Machine-learning estimates, not calculations

According to estimated r2SCAN+rVV10, Cr(110) on LaScO3(001) (orthorhombic perovskite structure) (remark: this method failed a lab check: a work of adhesion's change between two substrates) has an interfacial cleavage energy of 2.1 J/m^2.

According to estimated r2SCAN+rVV10, CuBr (100) (F-43m) with a MoP (10-10) (P-6m2) overlayer (remark: this method failed a lab check: work of separation) has a work of separation (WoS) of 0.91 J/m^2.

According to estimated r2SCAN+rVV10, RbNdS2 (10-14) (R-3m) with a Hf (0001) (P63/mmc) overlayer (remark: this method failed a lab check: work of separation) has a work of separation (WoS) of 1.24 J/m^2.

At the estimated r2SCAN+rVV10 level, WC (10-11) (P-6m2) with a Pt (111) (Fm-3m) overlayer shows a work of separation (WoS) of 4.84 J/m^2.